Estimated by a model fitted to DFT

surrogate r²SCAN+rVV10 run on SrZn2P2(10-11) (P-3m1)/GaTe(20-1) (C2/m) finished: interfacial work of separation = 0.3 J m⁻²
surrogate r²SCAN+rVV10 run on Fm-3m YH2(111) on Fd-3m LaRu2(111) finished: interfacial work of separation = 1.5 J m⁻²
surrogate r²SCAN+rVV10 run on V(100) (Im-3m)/TaMoN(001) (P4/nmm) finished: interfacial work of separation = 4.7 J m⁻²
surrogate r²SCAN+rVV10 run on Tl(0001) on WSi2(110) (molybdenum disilicide structure) (remark: this method has passed no lab check, and failed one on pairs that react) finished: interfacial work of separation = 1.5 J m⁻²
surrogate r²SCAN+rVV10 run on Co2MnSi(110) (Fm-3m)/CsS(011) (Immm) (remark: this method failed a lab check: work of separation) finished: interfacial work of separation = 0.6 J m⁻²
surrogate r²SCAN+rVV10 run on P-31m Ta2N(0001) on P-3m1 CaI2(0001) (remark: this method failed a lab check: work of separation) finished: interfacial work of separation = 0.2 J m⁻²
surrogate r²SCAN+rVV10 run on SrPd2(100) (Fd-3m)/FePt(100) (P4/mmm) finished: interfacial work of separation = 2.9 J m⁻²
surrogate r²SCAN+rVV10 run on LiPd(10-10) (P-6m2)/GeO2(100) (P42/mnm) (remark: this method failed a lab check: work of separation) finished: interfacial work of separation = 1.2 J m⁻²